Estimates for ideal, clean interfaces

cubic SrTiO₃ (110) on a monoclinic HfSe₃ (001) substrate was studied in ML-r2SCAN+rVV10, where its work of separation equals 0.34 J/m².

hexagonal Ta₂GaC (0001) on a monoclinic Ir₄Si₅ (100) substrate was studied in ML-r2SCAN+rVV10, where its work of separation equals 4.09 J/m².

Within ML-r2SCAN+rVV10, hexagonal YCu₅ (0001) on a cubic ScPd₃ (111) substrate is found to have a work of separation of 3.73 J/m².

Within ML-r2SCAN+rVV10, hexagonal ScB₂ (101̄1) on a monoclinic ZrS₃ (001) substrate (remark: this method failed a lab check: work of separation) is found to have a work of separation of 1.83 J/m².

P42/nmc HfO2(100) on Pm-3m K3OI(100) was studied in ML-r2SCAN+rVV10, where its work of separation equals 1.68 J/m².

L12 ScRh₃ (110) on an orthorhombic RuSb₂ (110) substrate was studied in ML-r2SCAN+rVV10 (remark: this method failed a lab check: work of separation), where its work of separation equals 3.12 J/m².

Fm-3m Ac(100) on Pbam Ru5Si3(010) was studied in ML-r2SCAN+rVV10, where its work of separation equals 3.34 J/m².

Within ML-r2SCAN+rVV10, orthorhombic CrB (010) on a cubic CsAu (110) substrate (remark: this method failed a lab check: work of separation) is found to have a work of separation of 1.26 J/m².

Within ML-r2SCAN+rVV10, tetragonal Ti₅Te₄ (110) on a monoclinic SrBi₂O₄ (100) substrate (remark: this method failed a lab check: work of separation) is found to have a work of separation of 0.32 J/m².

face-centered cubic Ag (100) on a cubic Co₂MnGa (110) substrate was studied in ML-r2SCAN+rVV10, where its work of separation equals 2.61 J/m².

Within ML-r2SCAN+rVV10, Fm-3m Cu(100) on P21/c Ag2SiS3(001) (remark: this method failed a lab check: work of separation) is found to have a work of separation of 1.28 J/m².

Within ML-r2SCAN+rVV10, Fm-3m Fe3Al(111) on F-43m GaAs(111)A (remark: this method failed a lab check: work of separation) is found to have a work of separation of 2.68 J/m².